Estimated by a model fitted to DFT

According to ML-predicted r2SCAN+rVV10, P63/mmc Ho(10-11) on Pnma BaBr2(001) (remark: this method failed a lab check: work of separation) has a work of separation of 0.75 J m-2.

According to ML-predicted r2SCAN+rVV10, I4/mcm CuAl2(101) on Fm-3m LiBr(100) (remark: this method failed a lab check: work of separation) has a work of separation of 0.26 J m-2.

According to ML-predicted r2SCAN+rVV10, a cubic LuRh$_{2}$(111)/cubic BeSe(110) junction (remark: this method failed a lab check: work of separation) has a work of separation of 1.59 J m-2.

According to ML-predicted r2SCAN+rVV10, a tetragonal BaHI(001)/rhombohedral InSe(0001) junction has a work of separation of 0.18 J m-2.

At the ML-predicted r2SCAN+rVV10 level, a cubic Na(110)/hexagonal Lu(0001) junction shows a work of separation of 1.1 J m-2.

At the ML-predicted r2SCAN+rVV10 level, an orthorhombic ScAlN$_{2}$(110) [wurtzite (10-10)]/rhombohedral NaInSe$_{2}$(10-14) junction shows a work of separation of 0.83 J m-2.

At the ML-predicted r2SCAN+rVV10 level, Ru(0001) on a zinc blende-structured BN(110) substrate (remark: this method failed its lab check) shows a work of separation of 2.07 J m-2.

According to ML-predicted r2SCAN+rVV10, P63/mmc Mo2GaC(0001) on Fd-3m PrMg2(111) has a work of separation of 3.36 J m-2.